Predictions of a model fitted to DFT for real and hypothetical materials (not simulated directly):

[ML-r2SCAN] Zn₂GaCa in R3m (remark: probably metallic, and in good metals electrons carry most of the heat): minimum phonon thermal conductivity = 0.73 W/m·K
[ML-r2SCAN] Mg4TaIn3N8 in R-3m: minimum phonon thermal conductivity = 1.7 W/m·K
[ML-r2SCAN] Mo₆NdSe₈ in R-3 (remark: probably metallic, and in good metals electrons carry most of the heat): minimum phonon thermal conductivity = 0.66 W/m·K
[ML-r2SCAN+rVV10] C₄H₄AuN₄O₆ in Pmna: minimum phonon thermal conductivity = 0.73 W/m·K
[ML-r2SCAN] BaZrTe3 in P63/mmc (remark: probably metallic, and in good metals electrons carry most of the heat): minimum phonon thermal conductivity = 0.30 W/m·K
[ML-r2SCAN] Ta₄Cu₆B₃W₂ in R-3m (remark: probably metallic, and in good metals electrons carry most of the heat): minimum phonon thermal conductivity = 1.2 W/m·K
[ML-r2SCAN] Zr3Sc3Ti5Ge3N12 in I-4m2 (remark: probably metallic, and in good metals electrons carry most of the heat): minimum phonon thermal conductivity = 2.0 W/m·K
[ML-r2SCAN] Al₂MoLa in Pnma (remark: probably metallic, and in good metals electrons carry most of the heat): minimum phonon thermal conductivity = 0.79 W/m·K
[ML-r2SCAN] Ru₂PtY₃ in P4/mmm (remark: probably metallic, and in good metals electrons carry most of the heat): minimum phonon thermal conductivity = 0.69 W/m·K
[ML-r2SCAN] AuTiTa₂C in P4/mmm (remark: probably metallic, and in good metals electrons carry most of the heat): minimum phonon thermal conductivity = 1.0 W/m·K
[ML-r2SCAN+rVV10] LiBrO₄·3H₂O in P6₃mc: minimum phonon thermal conductivity = 1.2 W/m·K
[ML-r2SCAN] Al₄TbO₁₀B₃ in Cm: minimum phonon thermal conductivity = 1.7 W/m·K
[ML-r2SCAN+rVV10] Bi₂Te₂S in P2₁/m: minimum phonon thermal conductivity = 0.28 W/m·K
[ML-r2SCAN] Ti4Al2Fe21Co3Pt6 in P4mm (remark: probably metallic, and in good metals electrons carry most of the heat): minimum phonon thermal conductivity = 1.1 W/m·K
[ML-r2SCAN] Mn₂Ru₂LaCa in P4mm (remark: probably metallic, and in good metals electrons carry most of the heat): minimum phonon thermal conductivity = 0.56 W/m·K
[ML-r2SCAN] RaScCa₂O₆ in P2₁/c (remark: probably metallic, and in good metals electrons carry most of the heat): minimum phonon thermal conductivity = 1.0 W/m·K
[ML-r2SCAN] Ga₂Sn₄Ge₆Pt₂₁N₇ in I4/mmm (remark: probably metallic, and in good metals electrons carry most of the heat): minimum phonon thermal conductivity = 0.73 W/m·K
[ML-r2SCAN+rVV10] In4Sb3Se in I-42m (remark: probably metallic, and in good metals electrons carry most of the heat): minimum phonon thermal conductivity = 0.30 W/m·K
[ML-r2SCAN] GaPd₆P in R-3 (remark: probably metallic, and in good metals electrons carry most of the heat): minimum phonon thermal conductivity = 0.76 W/m·K
[ML-r2SCAN] ScHfGaSi3 in Amm2 (remark: probably metallic, and in good metals electrons carry most of the heat): minimum phonon thermal conductivity = 1.1 W/m·K
[ML-r2SCAN] Sn₂Al₂Y in I4/mmm (remark: probably metallic, and in good metals electrons carry most of the heat): minimum phonon thermal conductivity = 0.46 W/m·K
[ML-r2SCAN] Al₆Ni₆Sc in Immm (remark: probably metallic, and in good metals electrons carry most of the heat): minimum phonon thermal conductivity = 1.5 W/m·K
[ML-r2SCAN+U] Mo₂Mn₃CaF₁₄ in Cc: minimum phonon thermal conductivity = 0.82 W/m·K
[ML-r2SCAN] GaCaAlGe in Amm2 (remark: probably metallic, and in good metals electrons carry most of the heat): minimum phonon thermal conductivity = 0.81 W/m·K
[ML-r2SCAN] MoHf₂Si in P4/mmm (remark: probably metallic, and in good metals electrons carry most of the heat): minimum phonon thermal conductivity = 0.82 W/m·K
[ML-r2SCAN] PtNiGaV in Pmmm (remark: probably metallic, and in good metals electrons carry most of the heat): minimum phonon thermal conductivity = 1.0 W/m·K
[ML-r2SCAN] HoYGe2 in Amm2 (remark: probably metallic, and in good metals electrons carry most of the heat): minimum phonon thermal conductivity = 0.73 W/m·K
[ML-r2SCAN+rVV10] Ba₈SbP₅ in I-4 (remark: probably metallic, and in good metals electrons carry most of the heat): minimum phonon thermal conductivity = 0.38 W/m·K
[ML-r2SCAN+rVV10] Ge₅Pt₃Se₁₃S₃ in P31m: minimum phonon thermal conductivity = 0.46 W/m·K
[ML-r2SCAN] Th4Sc3Co8Si9O3 in Cm (remark: probably metallic, and in good metals electrons carry most of the heat): minimum phonon thermal conductivity = 1.2 W/m·K
[ML-r2SCAN] NbGe in Cmcm (remark: probably metallic, and in good metals electrons carry most of the heat): minimum phonon thermal conductivity = 1.0 W/m·K
[ML-r2SCAN] Al₁₁RhY in C2/m (remark: probably metallic, and in good metals electrons carry most of the heat): minimum phonon thermal conductivity = 1.1 W/m·K